1. GdPtGe in Pnma: ML-r²SCAN imaginary part of the interband dielectric function at 1 eV 20
2. orthorhombic Sn3HfAs4 in Cmmm, no. 65: ML-r²SCAN imaginary part of the interband dielectric function at 1 eV 24